Estimates, from a fitted model

Table. ML-estimated highest Raman-active frequency [THz].
Ag2MgFeBr7, 8.2
Bi2S2Te, 7.0
Cu4Nb2O9, 25
CuSb2Se4, 6.7
Dy2Se3, 6.3
HgN2, 41
EuTi2MnO9 (Pbcm), 28
ordered Cs0.5Li0.5Br, 6.6
Al4Hg11P4Cl16, 16
GeNiO3, 22
KZnBr3, 7.2
Ba0.4Cu0.6Fe2O4 (Fd-3m), 21
Sb3RhF12, 19
Bi4Mn5O18Pb2Ta2, 21
SiMo, 13
Rb0.077K0.033H0.15CdS2.05 (I4/m), 24
ZnGaSeN, 18
BaMg3ZrN4, 21
ReBr4, 8.7
LiTm3O4, 15
DySe, 5.4
LiCsPdC2, 58
K2TlPbCl5, 6.3
In2Ga3AsP4, 11